Machine-learning estimates, not calculations

formula, theory, remark, result
Ba(110) on B2O3(01−11) (trigonal boria structure), ML-predicted r2SCAN+rVV10, this method failed a lab check: a work of adhesion's change between two substrates, separation work 0.7 J/m^2
Pm-3m NbIr3(100) on F-43m AlSb(100), ML-predicted r2SCAN+rVV10, this method failed a lab check: work of separation, ideal work of separation (W_sep) 3.9 J/m^2
YPd3(111)/SnSe2(0001) interface, ML-predicted r2SCAN+rVV10, this method failed a lab check: work of separation, ideal work of separation (W_sep) 1.7 J/m^2
Cs(100)/Ca2AsI(10-14) interface, ML-predicted r2SCAN+rVV10, this method failed a lab check: work of separation, ideal work of separation (W_sep) 0.3 J/m^2
I4/mmm Pt2Si(100) on Im-3m Ta(110), ML-predicted r2SCAN+rVV10, -, ideal work of separation (W_sep) 4.5 J/m^2
Ca4P2O(001)/Sr2ZnN2(001) interface, ML-predicted r2SCAN+rVV10, -, ideal work of separation (W_sep) 0.7 J/m^2
BaNiO3(10-10)/As2SO6(001) interface, ML-predicted r2SCAN+rVV10, -, ideal work of separation (W_sep) 0.6 J/m^2
TaIr3(111)/GaPO4(0001) interface, ML-predicted r2SCAN+rVV10, this method failed a lab check: work of separation, ideal work of separation (W_sep) 2.2 J/m^2